Surrogate-model predictions for known or invented materials (not simulated directly)

lithium cesium tungstate [Cc] was studied in ML-r²SCAN, where its electronic permittivity equals 2.5. Within ML-r²SCAN, Tl5(BF4)F4 [I-4] is found to have an electronic permittivity of 3.3. Within ML-HSE06, on the structure from r2SCAN, Y<sub>3</sub>CrO<sub>6</sub> [Cmc2<sub>1</sub>] is found to have an electronic permittivity in HSE06 of 3.9. Within ML-r²SCAN, Ba<sub>3</sub>Zn<sub>6</sub>As<sub>4</sub>TeO<sub>20</sub> [C2/m] is found to have an electronic permittivity of 3.4. Within ML-HSE, ordered Hg<sub>0.5</sub>Zn<sub>0.5</sub>Te [Cm] is found to have an electronic permittivity of 9. HfSeTe [P4/nmm] was studied in ML-HSE, where its electronic permittivity equals 11. MgBe<sub>3</sub>O<sub>4</sub> [P-43m] was studied in ML-r²SCAN, where its electronic permittivity by r2SCAN equals 2.9. AgZn<sub>2</sub>InSe<sub>4</sub> [P31m] was studied in ML-r²SCAN, where its electronic permittivity by r2SCAN equals 7.7. AsPSe3O11 [P1] was studied in ML-r2SCANh, where its electronic permittivity equals 3.3. Be<sub>3</sub>Bi<sub>2</sub>O<sub>7</sub> [Cmc2<sub>1</sub>] was studied in ML-HSE, where its electronic permittivity equals 5.4. Within ML-r2SCAN+U and HSE06, manganous chloride [Fm-3m] is found to have an electronic permittivity of 3.3. Within ML-HSE, GaPOS<sub>3</sub> [P1] is found to have an electronic permittivity of 4.3. Within ML-HSE, Li<sub>4</sub>Mn<sub>3</sub>Re<sub>3</sub>O<sub>18</sub> [C2] is found to have an electronic permittivity of 4.8. Within ML-r²SCAN, Pb<sub>2</sub>BeSn<sub>2</sub>O<sub>7</sub> [P-42<sub>1</sub>m] is found to have an electronic permittivity by r2SCAN of 4.8. Fr3Rb9As4 [P1] was studied in ML-HSE, where its electronic permittivity equals 6.0. Within ML-r²SCAN, SrMg3O4 [R3] is found to have an electronic permittivity by r2SCAN of 3.0.